Estimates, from a fitted model

Columns: ML-estimated E_g [electron-volts]; ML-estimated melting point [kelvins]
KTbO2 = 5.4, 2181
CsCoCl2.42Br0.58 = 3.4, 782
ZnC2ICl3 = 3.9, 451
Zn0.92Cu0.08F2 = 5.5, 1156
YVSe1.25S0.75O8 = 2.8, 1085
S2NO6 = 5.0, 328
GeTe0.6Se0.4 = 0.60, 851
Ge0.84Sn0.16O2 = 4.3, 1444
CuC0.98S0.99N0.99I0.02 = 3.8, 763
Ba6Bi4B14O33 = 3.5, 1282
EuNd2Te4 = 1.0, 1659
Cu1.85Zn0.66Cd0.44SnS2.87Te1.23 = 1.3, 1101
Mo2SeS2.55O0.45 = 1.7, 1430
Li2Sc2GeSe6 = 1.7, 1199
Na2PbS2 = 1.9, 1058
Mn0.5Zn0.5SiN2 = 3.8, 1822